| formula | symmetry | system | method | ionization potential [eV] |
|---|---|---|---|---|
| orthorhombic BiInO₃ (bismuth indate) | Pcca | (100)-oriented surface, from the bulk band edges | ML-r2SCAN | 5.9 |